* Pb(111) on a NiSi(011) (MnP structure) substrate: ML-r²SCAN+rVV10 (remark: this method failed a lab check) interfacial work of separation 1.43 J/m2
* Rb$_5$Se$_2$I (R3c), (21$\bar{3}$1) slab, from the bulk band edges: ML-r²SCAN+rVV10 valence band maximum below the vacuum level 3.12 eV